These calculated values have been blurred a little, so none is exact

Calculations on a complex of a substitutional In impurity at the Ga site and a substitutional Mn impurity at the Ga site in wurtzite gallium nitride (space group #186) with approximate DFT-HSE06 yield an E_bind (positive means attraction) for In_Ga[0] + Mn_Ga[-] -> (In_Ga–Mn_Ga)[-] of -0.09 eV. With approximate DFT-HSE06, we obtain for a complex of a substitutional Cd impurity at the Ga site and a substitutional N impurity at the P site in zinc-blende gallium phosphide an E_bind (positive means attraction) for E_F at the VBM of 0.39 eV. With approximate DFT-HSE06, we obtain for a complex of a substitutional C impurity at the N site and a substitutional P impurity at the Si site in β-silicon nitride (space group #176) an E_bind (positive means attraction) for neutral pair from neutral constituents of 4.62 eV. With approximate DFT-HSE06, we obtain for a complex of a substitutional S impurity at the N site and a missing N atom in c-boron nitride (remark: S_N–v_N(0) can rearrange into a lower defect; S_N–v_N can rearrange into a lower defect; v_N can rearrange into a lower defect) an E_bind (positive means attraction) for neutral pair from neutral constituents of 3.12 eV. With approximate DFT-HSE06, we obtain for a complex of a substitutional Si impurity at the Y site and an O self-interstitial in cubic yttrium oxide an E_bind (positive means attraction) for Si_Y[-] + O_i[2-] -> (Si_Y–O_i)[3-] of -0.41 eV. Calculations on a complex of As at a substitutional site and O at a substitutional site in cubic diamond (carbon) with approximate DFT-HSE06 (remark: As_C–O_C(0) has rearranged away from the named sites) yield an E_bind (positive means attraction) for neutral pair from neutral constituents of 4.84 eV. With approximate DFT-HSE06, we obtain for a complex of a missing Hf atom and H at an interstitial site in monoclinic hafnium oxide (remark: the host may rearrange around v_Hf–H_i(-5); v_Hf–H_i(-5) may not be converged; v_Hf(-4) may not be converged) an E_bind (positive means attraction) for v_Hf[4-] + H_i[-] -> (v_Hf–H_i)[5-] of 0.49 eV. Calculations on a complex of a substitutional W impurity at the In site and H at an interstitial site in bixbyite indium oxide (space group #206) with approximate DFT-HSE06 yield an E_bind (positive means attraction) for W_In[3+] + H_i[+] + e⁻ -> (W_In–H_i)[3+] of -0.14 eV. Calculations on a complex of a substitutional Sr impurity at the Hf site and a substitutional Ti impurity at the Hf site in HZO (space group #7) (an ordered alloy) with approximate DFT-HSE06 yield an E_bind (positive means attraction) for E_F at midgap of 0.43 eV. With approximate DFT-HSE06, we obtain for a complex of a substitutional B impurity at the Al site and a substitutional O impurity at the N site in wurtzite aluminum nitride (space group #186) an E_bind (positive means attraction) for E_F at midgap of 1.05 eV. Calculations on a complex of a substitutional N impurity at the C site and a missing C atom in 3C-silicon carbide with approximate DFT-HSE06 yield an E_bind (positive means attraction) for N_C[+] + v_C[0] + 2 e⁻ -> (N_C–v_C)[-] of 0.96 eV. With approximate DFT-HSE06, we obtain for a complex of a substitutional Hf impurity at the Zr site and a substitutional Ti impurity at the Zr site in m-zirconia an E_bind (positive means attraction) for E_F at the CBM of -0.03 eV. Calculations on a complex of a substitutional Be impurity at the Ga site and a substitutional F impurity at the O site in monoclinic gallium oxide with approximate DFT-HSE06 yield an E_bind (positive means attraction) for E_F at the CBM of 1.43 eV. Calculations on a complex of B at a substitutional site and In at a substitutional site in diamond cubic silicon with approximate DFT-HSE06 yield an E_bind (positive means attraction) for B_Si[-] + In_Si[-] -> (B_Si–In_Si)[2-] of -0.47 eV. With approximate DFT-HSE06, we obtain for Mg on Al's site next to interstitial Cu in alpha-Al2O3 (space group R-3c) (remark: Mg_Al–Cu_i can rearrange into a lower defect) an E_bind (positive means attraction) for Mg_Al[-] + Cu_i[+] -> (Mg_Al–Cu_i)[0] of 0.59 eV. Calculations on Ga on Cd's site next to P on Te's site in zinc-blende CdTe (space group F-43m) with approximate DFT-HSE06 yield an E_bind (positive means attraction) for neutral pair from neutral constituents of 1.84 eV. Calculations on F on O's site next to a vacancy of Ti in tetragonal SrTiO3 (space group I4/mcm) with approximate DFT-HSE06 (remark: sensitive to the host's soft mode; the perfect host can distort, which the reference lacks; F_O–v_Ti can rearrange into a lower defect; v_Ti can rearrange into a lower defect) yield an E_bind (positive means attraction) for E_F at midgap of 0.6 eV. With approximate DFT-HSE06, we obtain for Ga on Mg's site next to N on O's site in MgO (space group Fm-3m) an E_bind (positive means attraction) for Ga_Mg[-] + N_O[-] -> (Ga_Mg–N_O)[2-] of -0.4 eV. With approximate DFT-HSE06, we obtain for a complex of a substitutional As impurity at the Ge site and a missing O atom in rutile germanium dioxide (space group #136) an E_bind (positive means attraction) for E_F at the CBM of 1.23 eV. With approximate DFT-HSE06, we obtain for a complex of a substitutional Li impurity at the Zn site and a substitutional S impurity at the O site in wurtzite zinc oxide (remark: Li_Zn probably holds its hole too weakly here; the host may rearrange around S_O(+2)) an E_bind (positive means attraction) for Li_Zn[-] + S_O[2+] -> (Li_Zn–S_O)[+] of 1.34 eV. With approximate DFT-HSE06, we obtain for a vacancy of Al next to interstitial H in zinc-blende AlAs (space group F-43m) (remark: v_Al–H_i can rearrange into a lower defect; v_Al can rearrange into a lower defect) an E_bind (positive means attraction) for v_Al[-] + H_i[+] -> (v_Al–H_i)[0] of 1.8 eV. Calculations on a complex of a substitutional Li impurity at the Zn site and a substitutional Sn impurity at the Ga site in IGZO (space group #10) (an ordered alloy) with approximate DFT-HSE06 yield an E_bind (positive means attraction) for Li_Zn[-] + Sn_Ga[+] -> (Li_Zn–Sn_Ga)[0] of 0.72 eV. Calculations on a complex of a substitutional F impurity at the O site and a missing O atom in cubic scandium oxide with approximate DFT-HSE06 yield an E_bind (positive means attraction) for F_O[+] + v_O[0] -> (F_O–v_O)[+] of 0.44 eV. Calculations on a complex of a substitutional N impurity at the O site and a substitutional Y impurity at the Ti site in anatase titanium dioxide with approximate DFT-HSE06 yield an E_bind (positive means attraction) for N_O[2+] + Y_Ti[-] -> (N_O–Y_Ti)[+] of 0.84 eV. Calculations on a complex of a substitutional Ti impurity at the Mo site and H at an interstitial site in 2H-molybdenum disulfide with approximate DFT-HSE06 yield an E_bind (positive means attraction) for Ti_Mo[-] + H_i[+] -> (Ti_Mo–H_i)[0] of 0.6 eV. With approximate DFT-HSE06, we obtain for a complex of a substitutional Zn impurity at the Ga site and H at an interstitial site in CuAu-I ordered InGaAs2 (space group #115) (an ordered alloy) an E_bind (positive means attraction) for Zn_Ga[-] + H_i[+] -> (Zn_Ga–H_i)[0] of 0.8 eV. With approximate DFT-HSE06, we obtain for In on Ge's site next to interstitial Li in diamond-cubic Ge (space group Fd-3m) an E_bind (positive means attraction) for neutral pair from neutral constituents of 1.22 eV. Calculations on a complex of a substitutional Ga impurity at the Si site and a substitutional S impurity at the O site in α-quartz silica (space group #154) with approximate DFT-HSE06 yield an E_bind (positive means attraction) for E_F at midgap of 0.96 eV. Calculations on C on Si's site next to interstitial F in zinc-blende SiGe (space group F-43m) (an ordered alloy) with approximate DFT-HSE06 (remark: C_Si–F_i(+1) can rearrange into a lower defect; C_Si(0) can rearrange into a lower defect; F_i(+1) can rearrange into a lower defect; F_i can rearrange into a lower defect) yield an E_bind (positive means attraction) for E_F at the VBM of 0.54 eV.